# Estimates from a network trained on simulations for known or invented materials (not simulated directly)

ML-HSE06 with spin–orbit coupling run on AlAs₀.₀₆₂₅P₀.₁₈₇₅Sb₀.₇₅/Mg₀.₄₃₇₅Cd₀.₅₆₂₅S heterostructure (substrate: GaAs(001)) (remark: this method failed a lab check) finished: CBO (second layer relative to the first layer) = -0.28 eV
ML-r2SCAN+rVV10 run on bcc W (110) grown on hexagonal MgB₂ (101̄1), lattice match 4 (remark: this method failed a lab check) finished: ideal work of separation = 4.00 J m⁻²
ML-r2SCAN+rVV10 run on KNa2Bi5O9 in P31m finished: ΔEf = -1.43 eV per atom
ML-r2SCAN run on Hf₅Ru₄Pd in P4/mmm finished: incompressibility = 197 GPa
ML-r2SCAN run on AgBe₃(CO₃)₄ in C2 finished: ΔEf = -1.73 eV per atom
ML-r2SCAN run on germanium in I4₁/amd, dilute Se solute finished: solution energy relative to the elemental solute = 0.21 eV
ML-r2SCAN run on KAl₄O₂N₃ in P4̄m2 finished: ΔEf = -2.00 eV per atom
ML-r2SCAN run on MgZn3Se4 in Pm (remark: without LO-TO splitting) finished: highest Γ-point phonon frequency = 305 cm-1
ML-r2SCAN+rVV10 run on CaInCuTeS₂ in Cmcm finished: hole effective mass = 0.63 m0
ML-r2SCAN run on InRu on amorphous SiO2 (remark: a learned potential made the glass; this method failed a lab check) finished: effective metal work function = 4.01 eV
ML-optB86b-vdW run on Ge5Te6 in R-3m finished: ΔEf = -0.04 eV per atom
ML-r2SCAN run on TiMo₅ in C2/m finished: estimated bandgap = 0.00 eV